KTcO4 (I41/amd); ML-r2SCAN; electronic permittivity by r2SCAN 2.63
SrB₄S₇ (Pmn2₁, #31); ML-r2SCAN; electronic permittivity 5.80
MgIn₃GeP₅ (Cm, #8); ML-r2SCAN; electronic permittivity by r2SCAN 9.6
ZnFe₃Te₄ (P-43m, #215); ML-HSE06, on the structure from r2SCAN; electronic permittivity in HSE06 8.2
Pa2OBr8 (Immm); ML-HSE06; electronic permittivity 3.70
Li₆CaSi₃Sn₂Se₁₂ (P-1, #2); ML-HSE06; electronic permittivity 6.19
Mg₂BiSc₃S₈ (C2/m, #12); ML-HSE06; electronic permittivity 6.07
RbCa(NO₃)F₂ (Pnma, #62); ML-HSE06; electronic permittivity 2.13
GdIO₃ (R3c, #161); ML-HSE06; electronic permittivity 3.99
Zr₂TaNiWO₁₀ (P-1, #2); ML-HSE06; electronic permittivity 4.98
Re3O4 (Cmcm); ML-HSE06; electronic permittivity 10.3
BaZrS₃ (Pnma, #62); ML-HSE06; electronic permittivity 7.45